Machine-learning estimates for possibly hypothetical materials.

ML-HSE run on cubic gallium(III) nitride (GaN) (space group No. 216), Si_N (remark: further charges may be stable) finished: transition level above valence band (+1/0) = 1.34 eV
ML-r2SCAN with HSE06 band edges run on ZnO (0001̄)–Ti₂Cu₃ interface (remark: this method failed a lab check) finished: electron barrier = 0.11 eV
ML-r²SCAN run on (112̄0) rhombohedral Sc₆InGe₂S₃ surface (space group No. 160) finished: surface energy = 0.99 J/m²
ML-r²SCAN run on tetragonal Pb₂PtO₆ (space group No. 136), Pt/Pb site exchange, charge: 0 finished: energy to exchange two nearby atoms = 0.52 eV
ML-r2SCAN+U run on monoclinic cobalt pyrovanadate (Co₂V₂O₇) (space group No. 12) finished: electronic permittivity = 5.43
ML-r2SCAN+rVV10 run on a-(ZnO)₀.₅₄₅(WO₃)₀.₃₈₅(In₂O₃)₀.₀₄₈(Ga₂O₃)₀.₀₂₁ (remark: a learned potential made the glass) finished: density = 6.05 g/cm³
ML-r2SCAN+U run on monoclinic Li₂MnCoF₆ (space group No. 14) finished: electron effective mass = 22.3 electron masses
ML-r²SCAN run on orthorhombic K₂SrHgSbP (space group No. 26) finished: shear modulus = 15.6 GPa